Predictions of a model fitted to DFT for real and hypothetical materials (not first-principles results):

Calculations on Zn (0001)/GeO2 (0001) (quartz structure) with ML-r²SCAN+rVV10 with HSE06 band edges yield an electron barrier of 0.34 eV. With ML-r²SCAN with HSE06 band edges, we obtain for a Ga vacancy in orthorhombic GaMg2PN4 in Pmn21 (Δμ at the growth limit of lowest defect ΔHf) (remark: further charges may be stable) a formation energy with Fermi level in mid gap of 5.63 eV. With ML-r2SCAN meta-GGA, we obtain for an antiferroelectric orthorhombic lead hafnium oxide(001) slab an ionization energy of 5.22 eV. Calculations on a trigonal LiPb3SiMg4Br3(01-11) slab in P3m1 with ML-r2SCAN meta-GGA yield a surface energy of 0.27 J/m2. Calculations on the Im-3m Na (110)/I-42d ZnGeAs2 (110) interface with ML-r²SCAN+rVV10 (remark: this method failed a lab check) yield a work of separation of 1.12 J/m². Calculations on monoclinic YRbI4 in C2/c with ML-r²SCAN+rVV10 yield a formation energy of -1.66 eV/atom. Calculations on Si1−xGex (x = 0.28125)/Si1−xGex (x = 0.1875) grown on Ge(110) with ML-HSE06 + SOC (remark: this method failed a lab check) yield a hole barrier from the first layer into the second of 0.05 eV. With ML-r²SCAN+rVV10, we obtain for a-Sb78W22 (remark: a learned potential made the glass) a density of 7.76 g/cm³. Calculations on PrTi2Fe2Rh6 in P63/mmc with ML-r2SCAN meta-GGA yield a shear modulus of 67 GPa. With ML-HSE06 hybrid DFT, we obtain for antisite N on the Zn sublattice in orthorhombic ZnSi2PN5 in Cmc21 (remark: further charges may be stable) a transition level above valence band (0/-1) of 1.79 eV. Calculations on triclinic Rh8Pt30Ti13Sc13N12 in P1 with ML-r2SCAN meta-GGA yield an estimated band gap of 0.00 eV. With ML-r²SCAN+rVV10 with HSE06 band edges, we obtain for a P-3m1 La2O2S (0001)/F-43m CdS (111)A junction a valence offset (film less substrate) of -0.35 eV. With ML-r2SCAN meta-GGA, we obtain for a neutral Mg vacancy in Ca2Cu9Mg3 in C222 (Mg-rich) a formation energy of 1.44 eV. With ML-r²SCAN+rVV10 with HSE06 band edges, we obtain for a N atom occupying a Se lattice site in cubic SnY2Se4 in Fd-3m (remark: further charges may be stable) a transition level above valence band (0/-1) of 0.03 eV. With ML-r²SCAN with HSE06 band edges, we obtain for GaN (10-10) covered by VSb2 (remark: this method failed a lab check) an electron barrier of 0.72 eV. With ML-r²SCAN+rVV10, we obtain for monoclinic AuAgI4 in C2/c (remark: without LO-TO splitting) a highest zone-center phonon frequency of 183 cm-1. With ML-r2SCAN meta-GGA, we obtain for the (110) surface plane of monoclinic BaMoO4 (barium molybdate(VI)) in C2/m (from the bulk band edges) an ionization energy of 6.64 eV. Calculations on a-Si0.72Y0.28OxNy (N/(N+O) = 0.3) with ML-r2SCAN meta-GGA (remark: a learned potential made the glass) yield a static dielectric constant of 9.4. With ML-r2SCAN meta-GGA, we obtain for trigonal PdNi3Co17Al4Be16Eu2 in P3m1 a phonon-limited resistivity at 300 K of 22.8 μΩ cm. Calculations on a-Si0.43Ta0.36Al0.21O2.075 with ML-HSE06 hybrid DFT (remark: a learned potential made the glass) yield an estimated gap with tail states of 4.91 eV. With ML-DFT (PBEsol), we obtain for a monoclinic Sn4Pt2La3(110) slab in C2/m a surface energy of 0.93 J/m2. Calculations on Ag diffusing interstitially in tetragonal CoAg2GeS4 in I-42m (ion charge: 1, path: the easiest) with ML-HSE06 on a learned potential's paths yield a migration barrier of 0.15 eV. With ML-HSE06 hybrid DFT, we obtain for monoclinic RuMg3O5 in Cm an estimated band gap of 1.62 eV. With ML-r2SCAN meta-GGA, we obtain for a tetragonal Cu2USi2(103) slab in I4/mmm a work function of 3.96 eV.